Crystal  Space group  Case  Functional  Remark  Result
Ta4O3  P4mm  -  ML-r2SCAN  -  resistivity ρ at 300 K 31 μΩ-cm
LaAsO4  I41/amd  -  ML-r²SCAN, quasi-harmonic to first order  -  mean linear thermal expansion coefficient at room temperature from r2SCAN 3 ×10⁻⁶ K⁻¹
BaCaPbSe3  I4mm  temperature: 300  ML-r²SCAN+rVV10  -  mean κ_lat at room temperature with no phonon–isotope scattering (r2SCAN phonon BTE) 1.9 W m-1 K-1
NiW4O12  P1  -  ML-HSE06  -  predicted VBM–CBM gap 0.4 eV
crystalline Ta3YN4 on top of amorphous ZrO2, interfacial oxygen 4.5 nm⁻²  -  -  ML-r2SCAN  a learned potential made the glass; this method failed a lab check  effective gate work function φm,eff 3.9 eV
In0.75Al0.1875Ga0.0625As0.625Sb0.375/InAs0.75Sb0.25 on Zn0.25Cd0.75Se(001)  -  -  ML-HSE06 + spin-orbit coupling  this method failed a lab check  Ec(InAs0.75Sb0.25) - Ec(In0.75Al0.1875Ga0.0625As0.625Sb0.375) -0.4 eV
In0.125Ga0.875As0.9375P0.0625/MgS0.9375Se0.0625 on GaAs(001)  -  -  ML-HSE06 + spin-orbit coupling  this method failed a lab check  Ev(In0.125Ga0.875As0.9375P0.0625) - Ev(MgS0.9375Se0.0625) 2.4 eV
NaErS2(10-14) (R-3m)/Si(100) (Fd-3m) junction, coincidence cell 2  -  -  ML-r²SCAN+rVV10  this method failed a lab check  separation work 0.9 J m⁻²
NaNO3(0001) (R-3c) covered by Bi2Te2Se(0001) (R-3m)  -  -  ML-r²SCAN+rVV10 with HSE06 band edges  -  Ev(Bi2Te2Se) - Ev(NaNO3) 2.7 eV
HfH2(101) (I4/mmm)/GeSe(100) (Pnma)  -  -  ML-r²SCAN+rVV10 with HSE06 band edges  this method failed a lab check  n-type SBH 0.3 eV
non-crystalline aluminum yttrium hafnium oxide (Y/(Al+Y+Hf) = 0.26, Hf/(Al+Y+Hf) = 0.1)  -  -  ML-r²SCAN+rVV10  a learned potential made the glass  Young's modulus of elasticity 135 GPa
C8H5N5  P-1  neutral missing nitrogen atom, N-rich regime  ML-r2SCAN  -  formation enthalpy 1.2 eV
Re(0001) on a Mo-terminated Mo3Si(001) (A15 structure) substrate  -  -  ML-r²SCAN+rVV10  this method failed a lab check  ideal work of separation (W_sep) 4.5 J m⁻²
Mg3YCoHf5Ti5SnO28  P1  -  ML-r²SCAN+rVV10  -  formation energy per atom -3.3 eV/atom
non-crystalline aluminum titanium silicon oxide (Ti/(Al+Ti+Si) = 0.27, Si/(Al+Ti+Si) = 0.07)  -  -  an ML model of a learned potential  -  density ρ 3.3 g cm⁻³
Tl2MoI2Cl4  C2/m  -  ML-r²SCAN+U+rVV10  -  hole effective mass mh* 1.3 m₀
non-crystalline SiLaON (39.1 at.% Si, 2.5 at.% La, 11.7 at.% O and 46.8 at.% N)  -  -  ML-r²SCAN with HSE06's shift  a learned potential made the glass; this method failed a lab check  predicted Tauc gap energy ET 4.7 eV
junction between LaGa0.5Sc0.5O3 and PbTiO3, (001) orientation, at the in-plane lattice constant of NdScO3  -  -  an ML model of a dielectric-dependent hybrid + spin-orbit coupling  this method failed a lab check  Ec(PbTiO3) - Ec(LaGa0.5Sc0.5O3) -3.0 eV
junction between La0.5Y0.5ScO3 and La0.5Bi0.5GaO3, (001) orientation, at the in-plane lattice constant of K0.5Ag0.5TaO3  -  -  an ML model of a dielectric-dependent hybrid + spin-orbit coupling  this method failed a lab check  Ec(La0.5Bi0.5GaO3) - Ec(La0.5Y0.5ScO3) -1.5 eV
ZnSnO3  Pnma  neutral Zn vacancy, Zn-rich  ML-r2SCAN  -  formation enthalpy 6.5 eV
FeMnO3  R3c  (10-14) surface  ML-r2SCAN  -  ionization potential (IP) 5.6 eV
UAl3CoAgBO11  Pbcm  (110) slab, from the bulk band edges  ML-r2SCAN  -  ionization potential (IP) 6.5 eV
SnSe monolayer on an Ag(100) electrode  -  -  ML-r²SCAN+rVV10  -  unrelaxed work of adhesion 0.9 J m⁻²
non-crystalline Sb–Te–Se (23 at.% Sb, 11 at.% Te and 66 at.% Se)  -  -  ML-r²SCAN+rVV10  a learned potential made the glass  density ρ 5.1 g cm⁻³
AgC2N3 (silver dicyanamide)  Pnma  (011) slab, from the bulk band edges  ML-r²SCAN+rVV10  -  ionization potential (IP) 6.3 eV
ScMgZr  P2/c  (102) surface  ML-r2SCAN  -  specific surface energy 1.3 J m⁻²
non-crystalline Ge–As–Se (58 at.% Ge, 15 at.% As and 27 at.% Se)  -  -  ML-r²SCAN+rVV10  a learned potential made the glass  Young's modulus of elasticity 47 GPa
TiN(100) (Fm-3m)/Er2O2Se(01-11) (P-3m1)  -  -  ML-r²SCAN+rVV10 with HSE06 band edges  this method failed a lab check; 4f levels left out  n-type SBH 0.8 eV
non-crystalline SiAlScLaON (18.3 at.% Si, 12.1 at.% Al, 6.2 at.% Sc, 2.3 at.% La, 47.6 at.% O and 13.4 at.% N)  -  -  an ML model of a learned potential  -  density ρ 3.1 g cm⁻³
Sc2Al3InCo3O12  R3m  -  ML-r²SCAN, quasi-harmonic to first order  -  mean linear thermal expansion coefficient at room temperature from r2SCAN 6 ×10⁻⁶ K⁻¹
C (carbon)  P63/mmc  Pt as a dilute alloying solute  ML-r²SCAN+rVV10  -  E_sol relative to the pure solute element 5.9 eV
Sr3NiScO6  C2/c  -  ML-r²SCAN+U and HSE06  -  electronic contribution to the dielectric constant 4.2